Machine-learning estimates, not calculations

Calculations on Ca on Ga's site next to La on Ga's site in monoclinic Ga2O3 with ML-estimated HSE06 yield a binding energy (attraction positive) for Ca_Ga(0) + La_Ga(+1) → Ca_Ga–La_Ga(+1) of 0.36 eV. Calculations on one Cu atom in an interstitial position with Na substituting for In as its nearest neighbour in bixbyite In2O3 (space group Ia-3) with ML-predicted HSE06 yield a binding energy (attraction positive) for Na_In(-1) + Cu_i(+2) → Na_In–Cu_i(+1) of 2.72 eV. Calculations on the K_Hf-Ta_Zr complex in HfZrO4 (space group Pc) (an ordered alloy) with estimated HSE06 yield a binding energy (positive if they attract) (K_Hf(0) + Ta_Zr(+1) → K_Hf–Ta_Zr(+1)) of 0.3 eV. Calculations on a complex of the Zr_La substitutional defect and a vacancy left by a missing Al atom at nearest-neighbour separation in rhombohedral LaAlO3 (space group R-3c) with ML-predicted HSE06 yield a charge-conserving binding energy for Zr_La(+1) + v_Al(0) → Zr_La–v_Al(+1) of 0.55 eV. Calculations on substitutional Ba on the Mo sublattice paired with the S vacancy in bulk 2H-MoS2 with ML-estimated HSE06 yield a binding energy (Fermi level at the valence band's top) of 1.77 eV. Calculations on Cu on Sn's site next to P on O's site in rutile SnO2 (space group P42/mnm) with ML-predicted HSE06 yield a neutral complex dissociation energy of 5.29 eV. With ML-predicted HSE06, we obtain for Ag on Ga's site next to Hf on Ga's site in cubic GaAs a binding energy associated with Ag_Ga(-2) + Hf_Ga(+1) → Ag_Ga–Hf_Ga(-1) of 0.62 eV. With ML-predicted HSE06, we obtain for Cu at a site normally held by La and interstitial Na side by side in hexagonal La2O3 (space group P-3m1) a binding energy (positive if they attract) (Fermi level at the conduction band's bottom) of 1.11 eV.